{"formula": "BiAlNi2Zr2", "sg": "I-42d, no. 122", "xc": "ML-DFT-r2SCAN", "total (electronic + ionic) dielectric constant": 27}
{"formula": "Ti2SiN4", "sg": "Pm, no. 6", "xc": "ML-DFT-r2SCAN", "total (electronic + ionic) dielectric constant": 39}
{"formula": "strontium chlorapatite (Sr5P3O12Cl)", "xc": "ML-DFT-r2SCAN", "total (electronic + ionic) dielectric constant": 9}
{"formula": "Ti4MgO9", "sg": "P4/n, no. 85", "xc": "ML-DFT-r2SCAN", "total (electronic + ionic) dielectric constant": 16}
{"formula": "CaFeTiP3O12", "sg": "R3c, no. 161", "xc": "ML-r²SCAN+U and HSE06", "total (electronic + ionic) dielectric constant": 12}
{"formula": "CdTbKO3", "sg": "C2/m, no. 12", "xc": "ML-DFT-HSE06", "total (electronic + ionic) dielectric constant": 14}
{"formula": "Ti6SrO13", "sg": "P-1, no. 2", "xc": "ML-r²SCANh", "total (electronic + ionic) dielectric constant": 48}
{"formula": "TiBaTeO6", "sg": "P-31c, no. 163", "xc": "ML-DFT-r2SCAN", "total (electronic + ionic) dielectric constant": 13}